Machine-learning estimates for known or invented materials (not calculations).

| crystal | space group | functional | remark | result |
|---|---|---|---|---|
| glassy HfO₂–SiO₂–MgO–ZnO (50 mol% HfO₂, 30 mol% SiO₂, 13 mol% MgO, 7 mol% ZnO) | - | ML-r2SCAN+rVV10 | a learned potential made the glass | formation energy -3.30 eV/atom |
| C4S3Cl4 | P-1 | ML-r2SCAN+rVV10 | - | mean electron mass 3.5 electron masses |